ML estimates for real and hypothetical materials (not calculations):

Crystal, Space group, Case, Theory, Result
ZnIn2Te3S, P1, -, ML-r2SCAN+rVV10 and r2SCAN, longitudinal g_max 52 mV m/N
orthorhombic PdYGe, No. 44, -, ML-r²SCAN, wavelength at the reflectance minimum 557 nm
MgSi2Ni2GeO9, P-1, -, ML-r2SCAN+rVV10, θ_D 611 K
monoclinic bismuth orthoborate, No. 14, -, ML-r²SCAN, phonon contribution to the Helmholtz free energy (T = 600 K) -31 meV per atom
trigonal Al2WV3N2, No. 156, -, ML-r²SCAN, C33 342 GPa
monoclinic TbNaRbCsCl6, No. 4, -, ML-r2SCAN+rVV10, centroid of the phonon DOS 124 cm^-1
tetragonal Rh2Pd9NbMg2, No. 115, -, ML-r²SCAN, −ε_1/ε_2 at 633 nm 0.2
Zr8Sc14W7N12, P-6m2, -, ML-r²SCAN, magnetic moment 0.00 μB/atom
cubic In2Pt, No. 205, -, ML-r2SCAN+rVV10, interband contribution to ε_2 at 1.5 eV 13
orthorhombic AuCuLa2Ca2Sr2, No. 63, -, ML-r²SCAN, magnetization 0.03 T
monoclinic Zn3Be3P4, No. 6, -, ML-r²SCAN, polaron mass for electrons 0.38 m_e
tetragonal Cu2LiSbSe4, No. 121, -, ML-r2SCAN shifted to the HSE06 gap, direct absorption onset at α = 1 μm⁻¹ 0.7 eV
orthorhombic SnGaSbO6, No. 30, -, ML-r2SCAN shifted to the HSE06 gap, long-wavelength birefringence 0.06
CaLa2Al2, Cmcm, -, ML-r²SCAN, R at the reflectance dip 54 %
"InAlAs (43.75% In)–InGaP (75% In) heterointerface, pseudomorphic on AlAs0.6875P0.3125(001)", -, -, ML-HSE06 with spin–orbit coupling, predicted energy gap of the second layer 1.6 eV
Ba3Sr3Mo2Pt4O18, Pnnm, -, ML-r2SCAN+U, energy difference from the first conduction band to the next with the same spin 0.0 eV
(201)-oriented tetragonal Cu2La2Te surface, No. 127, -, ML-r²SCAN, mean in-plane tensile surface stress 0.7 N/m
tetragonal LiB4AgO10C2, No. 121, -, ML-r2SCAN shifted to the HSE06 gap, direct absorption onset at α = 10 μm⁻¹ 6.7 eV
Cmce P(010) on Fm-3m SrO(100), -, -, ML-r2SCAN+rVV10, interfacial dipole 0.8 eV
orthorhombic Au3FeGa2O9, No. 64, -, ML-r²SCAN, highest magnetic moment on any atom 3.8 Bohr magnetons
rhombohedral NpLi6O6, No. 166, temperature: 300 K, ML-r²SCAN, lattice contribution to the thermal diffusivity 5 mm²/s
orthorhombic HgRaGeS4, No. 40, -, ML-r2SCAN+rVV10, electron effective mass for density of states calculations 0.5 m_e
triclinic C7H12ZnBrN2O7Se, No. 2, -, ML-r2SCAN with spin–orbit coupling, valence-band spin-splitting energy 0.0 meV
monoclinic FeSb3Al4, No. 6, -, ML-r²SCAN, C66 40 GPa